{"formula": "RhO2/InAlAs2(001) metal-semiconductor junction", "xc": "ML-r2SCAN with HSE06 band edges", "remark": "this method failed a lab check", "n-type Schottky barrier height [eV]": 1.08}
{"formula": "a-(Nb2O5)0.39(La2O3)0.31(Al2O3)0.3", "xc": "ML-r2SCAN", "remark": "a learned potential made the glass", "estimated electronic gap counting tail states [eV]": 3.62}
{"formula": "Ge(110) covered by Pt2Si3(10-10)", "xc": "ML-r2SCAN+rVV10", "remark": "this method failed a lab check", "work of separation [J m-2]": 1.97}
{"formula": "TiNF", "sg": "P3, #143", "xc": "ML-r2SCAN", "B_0 [GPa]": 112}
{"formula": "SiGe (9.375% Ge)–SiGe (87.5% Ge) heterointerface, (001) orientation, at the in-plane lattice constant of ZnSe", "xc": "ML-HSE06 with spin–orbit coupling", "remark": "this method failed a lab check", "conduction band discontinuity ΔE_c (positive if higher in Si0.125Ge0.875) [eV]": 0.63}
{"formula": "Al4GeO8", "sg": "C2/m, #12", "case": "P_i", "xc": "an ML model of the study of a defect (r2SCAN, against HSE06's band edges)", "remark": "further charges may be stable", "E_form (mid-gap Fermi level, growth conditions favoring the defect) [eV]": 5.01}
{"formula": "Y2H2SeS", "sg": "P-3m1", "xc": "ML-r2SCAN", "estimated band gap E_g [eV]": 2.15}
{"formula": "SrTl2Co3Cu6", "sg": "Amm2, #38", "xc": "ML-r2SCAN", "B_0 [GPa]": 88}